# Neural-network predictions for materials that may not exist

Within ML-r²SCAN, MgYGaGe in Amm2, No. 38 is found to have a bulk modulus of 69 GPa.